Machine-learning estimates, not calculations

According to ML-estimated HSE06, the As_N-Be_B complex in BN in F-43m (remark: shallow levels aren't counted) has a thermodynamic +2/+1 level above the valence band of 0.36 eV.
According to ML-predicted HSE06, a complex of the Fe_i defect and one Ti atom in place of a host Ga atom at nearest-neighbour separation in β-Ga2O3 in C2/m has a binding energy for Ti_Ga(+1) + Fe_i(+2) → Ti_Ga–Fe_i(+3) of -0.8 eV.
According to ML-predicted HSE06, substitutional silicon on the nitrogen sublattice beside substitutional oxygen on the nitrogen sublattice in wurtzite AlN in P63mc has a binding energy (positive if they attract) (O_N(+1) + Si_N(-1) → O_N–Si_N(0)) of 0.74 eV.
According to ML-predicted HSE06, Li on Hf's site next to Mg on Hf's site in monoclinic HfO2 (remark: shallow levels aren't counted) has a depth of the -3/-5 level below the CBM of 3.2 eV.
At the ML-r2SCAN level, Fe in interstitial configuration in the +3 charge state in ZnTe (zinc-blende) shows an activation energy for migration of 0.78 eV.
At the ML-estimated HSE06 level, a beryllium atom at an interstitial site paired with a nitrogen interstitial in wurtzite GaN shows a binding energy with the Fermi level at mid-gap of 1.26 eV.
At the surrogate HSE06 level, Br at an O site paired with a K interstitial in α-Al2O3 (remark: shallow levels aren't counted) shows a +2/0 thermodynamic level (from VBM) of 6.84 eV.
According to ML-estimated HSE06, a Te atom occupying an O site next to substitutional Y on the Ge sublattice in hexagonal GeO2 has a charge-neutral pair binding energy of 2.05 eV.